Predictions of a model fitted to DFT for possibly hypothetical materials (not first-principles results)

Compound  Space group  Functional  Result
tetragonal YPtAlGa2  P4/nmm, #129  ML-DFT-r2SCAN  SOC-corrected formation energy -0.87 eV atom⁻¹
Ag2ZnIn7  I4/mmm  ML-DFT-r2SCAN  unscreened Drude ħω_p 6.99 eV
tetragonal MoPd14Ti  P4/mmm, #123  ML-DFT-r2SCAN  total density of states (TDOS) at EF 0.84 per eV per atom
BaPuFeO4  Pnma  ML-DFT-r2SCAN  molecular-field ordering temperature 335 K